Estimates from a network trained on simulations for materials that may not exist (not calculations):

With ML-DFT (r2SCAN), we obtain for the Be3Co/amorphous HfO2 interface, with 2 O/nm² at the interface (remark: a learned potential made the glass; this method failed a lab check) an effective work function of 3.7 eV.
With ML-r²SCAN+rVV10, we obtain for orthorhombic Sr7Ga2Si7As14Se31 (I222, no. 23) (remark: without LO-TO splitting) a highest zone-center phonon frequency of 480 cm⁻¹.